Calculated results with some random noise added

Calculations on substitutional B on the Si site next to a missing Si atom in 4H-carborundum (P63mc) with approximate HSE06 hybrid DFT (remark: B_Si–v_Si(-4) may not be converged; B_Si–v_Si can rearrange into a lower defect) yield an E_CBM - E(−3/−4) of -0.26 eV.
With approximate r2SCAN meta-GGA, we obtain for Be migration by the vacancy mechanism in BN (F-43m) (zinc-blende, on B's site, paired with a vacancy of B, charge -4) (remark: The guest and the vacancy have formal charges of one sign, so they may repel, and be kept together only by the definition) a 3D migration barrier of 3.14 eV.
With approximate HSE06 hybrid DFT, we obtain for substitutional Ta on the Hf site next to a missing O atom in hafnium zirconate (Pc) (ordered alloy) an E(−2/−3) - E_VBM of 4.38 eV.
Calculations on substitutional C on the S site next to substitutional C on the S site in 2H-molybdenum(IV) sulfide (P63/mmc) with approximate HSE06 hybrid DFT yield a pair binding energy for C_S (q = 0) + C_S (q = 0) → (C_S–C_S) (q = 0) (positive means attraction) of 0.72 eV.
With approximate HSE06 hybrid DFT, we obtain for Li on Ga's site next to interstitial F in wurtzite GaN (P63mc) (remark: Li_Ga–F_i(+1) can rearrange into a lower defect; Li_Ga–F_i can rearrange into a lower defect; F_i can rearrange into a lower defect) a pair binding energy for Li_Ga (q = 0) + F_i (q = +1) → (Li_Ga–F_i) (q = +1) (positive means attraction) of 2.07 eV.
Calculations on substitutional In on the Hf site next to substitutional Mg on the Hf site in m-hafnium dioxide with approximate HSE06 hybrid DFT (remark: the host may rearrange around In_Hf–Mg_Hf(0); the host may rearrange around Mg_Hf(+1)) yield a pair binding energy for In_Hf (q = -1) + Mg_Hf (q = +1) → (In_Hf–Mg_Hf) (q = 0) (positive means attraction) of 0.74 eV.
With approximate r2SCAN meta-GGA, we obtain for Ta diffusing interstitially in monoclinic zirconium oxide (5+ charge state) (remark: The lowest form's or the saddle's largest moves, in the smaller cell and then in HSE06, add up to over 0.8 Å, so HSE06's value is less sure) a ΔEm ([1 0 1] direction) of 2.21 eV.
With approximate HSE06 hybrid DFT, we obtain for vacancy-mediated Mg diffusion on the La sublattice in hexagonal lanthanum(III) oxide (4- charge state) (remark: The guest and the vacancy have formal charges of one sign, so they may repel, and be kept together only by the definition) a migration energy barrier Em parallel to the (0 0 1) plane of 1.69 eV.
With approximate HSE06 hybrid DFT, we obtain for substitutional Sn on the Zn site in zincite (zinc(II) oxide) an E(+2/+1) - E_VBM of 2.42 eV.
Calculations on antisite As on the Ga sublattice next to substitutional S on the As site in zinc-blende gallium(III) arsenide (F-43m) with approximate HSE06 hybrid DFT (remark: at or just beyond a band edge in HSE06) yield an E(+1/−1) - E_VBM of 1.28 eV.
With approximate HSE06 hybrid DFT, we obtain for substitutional Hf on the Ga site next to substitutional In on the Ga site in beta-gallia (C2/m) a pair binding energy for neutral defects (positive means attraction) of -0.36 eV.
With approximate HSE06 hybrid DFT, we obtain for substitutional Ge on the Si site next to a missing Si atom in low quartz (silicon dioxide) (remark: Ge_Si–v_Si(-4) has rearranged away from the named sites; Ge_Si–v_Si(-4) may not be converged; Ge_Si–v_Si can rearrange into a lower defect; v_Si(-4) may not be converged) a pair binding energy for Ge_Si (q = 0) + v_Si (q = -4) → (Ge_Si–v_Si) (q = -4) (positive means attraction) of 0.73 eV.
With approximate HSE06 hybrid DFT, we obtain for B at a substitutional site next to Ga at a substitutional site in c-elemental silicon an E_CBM - E(−1/−2) of 0.87 eV.
Calculations on substitutional Al on the Zn site next to interstitial F in indium gallium zinc oxide (P2/m) (ordered alloy) with approximate HSE06 hybrid DFT (remark: F_i can rearrange into a lower defect) yield a pair binding energy for EF at midgap (positive means attraction) of 0.86 eV.
With approximate HSE06 hybrid DFT, we obtain for Au diffusing interstitially in zircon-type hafnium orthosilicate (1- charge state) a ΔEm ([0 0 1] direction) of 0.39 eV.
With approximate HSE06 hybrid DFT, we obtain for substitutional Al on the Si site next to interstitial O in β-trisilicon tetranitride (remark: the host may rearrange around O_i(-2)) a pair binding energy for EF at midgap (positive means attraction) of -0.07 eV.